## P-3m1 HfTe2(0001) on R-3c LaAlO3(01-12)
ML-r²SCAN+rVV10 results
remark: this method failed a lab check
work of separation: 0.39 J m-2

## melt-quenched amorphous zinc indium gallium oxide (Zn0.56In0.31Ga0.13O1.22)
ML-r²SCAN+rVV10 results
remark: a learned potential made the glass
formation energy: -1.68 eV/atom

## triclinic LaTi3Zn12Pd7 (space group P-1)
ML-DFT-r2SCAN results
resistivity ρ at 300 K: 69 μΩ cm

## Al0.75Ga0.25As0.25Sb0.75/In0.875Al0.125As0.5Sb0.5 heterojunction, pseudomorphic on GaSb(001)
ML-HSE06 with spin–orbit coupling results
remark: this method failed a lab check
conduction band offset ΔEc (positive if lower in the first layer): -0.83 eV

## tetragonal Pd4Se(100) on top of B1 KF(100)
ML-r²SCAN+rVV10 results
remark: this method failed a lab check
work of separation: 0.55 J m-2

## K4SiO4 (space group P-1)
ML-DFT-r2SCAN results
clamped-ion dielectric permittivity ε(∞): 2.45

## tetragonal Mg2HfSnN4(101) surface (space group I-4)
ML-r²SCAN+rVV10 results
E_vac − E_VBM: 4.41 eV

## orthorhombic perovskite NdScO3(101) on top of TiO2(101) [P42/mnm]
ML-r²SCAN+rVV10 results
remark: this method failed a lab check
work of separation: 2.03 J m-2